Estimated by a model fitted to DFT

Compound & Theory & Remark & Work of separation [J/m²] \\
\hline
HfC (100) [Fm-3m]/SnO2 (100) [P42/mnm] & surrogate r2SCAN+rVV10 & this method failed a lab check: work of separation & 1.78 \\
AlP (100) [F-43m]/Cu2ZnGeS4 (001) [I-42m] & surrogate r2SCAN+rVV10 & - & 2.17 \\
Pm-3m LuPd(100) on I4/mcm Ta2Ni(110) & surrogate r2SCAN+rVV10 & - & 3.88 \\
NdGa2 (0001) [P6/mmm]/TaO2 (110) [P42/mnm] & surrogate r2SCAN+rVV10 & - & 2.54 \\
TaNi2 (112) [I4/mmm]/CoPt (100) [P4/mmm] & surrogate r2SCAN+rVV10 & - & 4.98 \\
W (111) [Pm-3n]/Pt6Si5 (001) [P21/m] & surrogate r2SCAN+rVV10 & - & 5.22 \\
NaBr (100) [Fm-3m]/RbI (110) [Fm-3m] & surrogate r2SCAN+rVV10 & - & 0.2 \\
AgAuF4 (112) [I4/mcm]/BeTe (111)B [F-43m] & surrogate r2SCAN+rVV10 & - & 1.52 \\
HfIr3 (100) [Pm-3m]/TiN (100) [Fm-3m] & surrogate r2SCAN+rVV10 & - & 3.25 \\
NbPd3 (101) [I4/mmm]/YAg (111) [Pm-3m] & surrogate r2SCAN+rVV10 & - & 3.37 \\
Pmmn Cu3Al(100) on P-31m PbSb2O6(10-11) & surrogate r2SCAN+rVV10 & this method failed a lab check: work of separation & 1.82 \\
Re (0001) [P63/mmc]/Hf3Al3C5 (0001) [P63/mmc] & surrogate r2SCAN+rVV10 & - & 3.74 \\
Fm-3m Pd(111) on P4/mmm MnPt(110) & surrogate r2SCAN+rVV10 & - & 4.06 \\
CoSn (20-21) [P6/mmm]/AlB2 (10-11) [P6/mmm] & surrogate r2SCAN+rVV10 & - & 2.34 \\
Fm-3m PtSn2(111) on Fm-3m Fe3Si(110) & surrogate r2SCAN+rVV10 & - & 2.06 \\
NdCd (100) [Pm-3m]/Na2PtO2 (011) [Immm] & surrogate r2SCAN+rVV10 & this method failed a lab check: work of separation & 1.2 \\